compound & functional & remark & hole barrier from the first layer into the second [eV] \\
\hline
KTa0.5Sb0.5O3/Ba0.5Sr0.5Hf0.75Ti0.25O3 on SrTiO3(001) & an ML model of a dielectric-dependent hybrid+SOC & this method failed a lab check & -0.5 \\
PbSnO$_{3}$–Sr$_{0.5}$Pb$_{0.5}$Zr$_{0.25}$Hf$_{0.75}$O$_{3}$ heterointerface on a (001) SrSnO$_{3}$ substrate & an ML model of a dielectric-dependent hybrid+SOC & this method failed a lab check & -0.3 \\
β-InScO$_{3}$–β-Ga$_{1.75}$Al$_{0.25}$O$_{3}$ heterointerface on a (010) β-Al$_{1.25}$In$_{0.25}$Ga$_{0.5}$O$_{3}$ substrate & an ML model of a dielectric-dependent hybrid+SOC & this method failed a lab check & 0.3 \\
β-Al$_{1.5}$In$_{0.25}$Ga$_{0.25}$O$_{3}$–β-AlGaO$_{3}$ heterointerface on a ($\bar{2}$01) β-Al$_{1.25}$In$_{0.5}$Ga$_{0.25}$O$_{3}$ substrate & an ML model of a dielectric-dependent hybrid+SOC & this method failed a lab check & 0.0 \\
β-Ga$_{1.75}$In$_{0.25}$O$_{3}$–β-Al$_{0.25}$In$_{0.25}$Ga$_{1.5}$O$_{3}$ heterointerface on a (010) β-Al$_{0.5}$Ga$_{1.5}$O$_{3}$ substrate & an ML model of a dielectric-dependent hybrid+SOC & this method failed a lab check & 0.0 \\
Ag$_{0.5}$K$_{0.5}$TaO$_{3}$–La$_{0.5}$Bi$_{0.5}$Al$_{0.5}$Ga$_{0.5}$O$_{3}$ heterointerface on a (001) Ba$_{0.5}$Pb$_{0.5}$Hf$_{0.25}$Sn$_{0.75}$O$_{3}$ substrate & an ML model of a dielectric-dependent hybrid+SOC & this method failed a lab check & -0.2 \\
KTaO$_{3}$–SrHfO$_{3}$ heterointerface on a (001) KNbO$_{3}$ substrate & an ML model of a dielectric-dependent hybrid+SOC & this method failed a lab check & 0.2 \\
La$_{0.5}$Y$_{0.5}$Sc$_{0.75}$Lu$_{0.25}$O$_{3}$–PbSnO$_{3}$ heterointerface on a (001) KTaO$_{3}$ substrate & an ML model of a dielectric-dependent hybrid+SOC & this method failed a lab check & -0.3 \\
PbSnO$_{3}$–Bi$_{0.5}$La$_{0.5}$InO$_{3}$ heterointerface on a (001) SrTiO$_{3}$ substrate & an ML model of a dielectric-dependent hybrid+SOC & this method failed a lab check & -0.2 \\
AgNbO$_{3}$–SrSn$_{0.5}$Zr$_{0.5}$O$_{3}$ heterointerface on a (001) SrTiO$_{3}$ substrate & an ML model of a dielectric-dependent hybrid+SOC & this method failed a lab check & 1.5 \\
LiSbO$_{3}$–SrHf$_{0.5}$Zr$_{0.5}$O$_{3}$ heterointerface on a (001) Ba$_{0.5}$Pb$_{0.5}$TiO$_{3}$ substrate & an ML model of a dielectric-dependent hybrid+SOC & this method failed a lab check & -0.1 \\
CaHfO3/La0.5Bi0.5ScO3 on BaTiO3(001) & an ML model of a dielectric-dependent hybrid+SOC & this method failed a lab check & -1.3 \\